Values estimated by a neural network for real and hypothetical materials (not simulated directly)

ML-r2SCAN run on Sr6GdAl(BS3)6 in R-3 finished: electron mass parallel to the c-axis = 8.6 mₑ
ML-r2SCAN + spin-orbit coupling run on YAlSe3 in P-1 finished: spin-orbit-induced spin splitting in the valence band = 0.00 meV
ML-r2SCAN+rVV10 run on LaGa3Au4 in R-3m finished: largest principal value of ωp = 5.88 eV
ML-r2SCAN+rVV10 run on TiN(001) on rock salt-type NbC(001) (remark: this method failed a lab check) finished: work of adhesion (capped at twice the metal surface energy) = 1.36 J m⁻²
ML-r2SCAN run on FeCu4Rh in R3 finished: σ_abs/V for a small spherical nanoparticle in water at λ = 700–1350 nm = 3.63 μm²/μm³
ML-HSE06 run on K2Ti(ClO3)6 in R-3 finished: estimated min. direct gap = 4.13 eV
ML-r2SCAN+rVV10 run on C10H18Cu2N4O10 in P-1 finished: valence-band density-of-states effective mass = 11.5 mₑ
ML-r2SCAN+rVV10 run on Th5U10Cd2GeSe15 in P-4m2 finished: imaginary part of the dielectric constant due to interband transitions at 0.75 eV = 30.8
ML-r2SCAN run on BaGa3 in P63/mmc finished: imaginary part of the dielectric constant due to interband transitions at 0.5 eV = 46
ML-r2SCAN run on KHfO(AsO4) in C2/c finished: cohesive energy with SOC = 5.48 eV/atom
ML-r2SCAN run on CaTbIr4 in F-43m finished: imaginary part of the dielectric constant due to interband transitions at 5 eV = 6.32
ML-r2SCAN+rVV10 run on Pm2InTe in Cmcm finished: product of bulk resistivity and mean free path (ρ0λ) along the optimal axis = 19.0 ×10⁻¹⁶ Ω m²
ML-r2SCAN run on Ba2CuNiO4 in P4/mmm finished: frequency of the uppermost LO branch as q → 0 = 625 cm-1
ML-r2SCAN run on ScZn3Cu4Sb in Imm2 finished: product of electrical resistivity ρ and carrier mean free path λ = 16.8 ×10⁻¹⁶ Ω m²
ML-r2SCAN run on Cs2TeO4 in Pnma finished: energy offset between the first and second valence bands = 0.000 eV
ML-r2SCAN+rVV10 and r2SCAN run on Sb2CO3 in C2/m finished: absolute infrared intensity of the most intense band = 2174 km/mol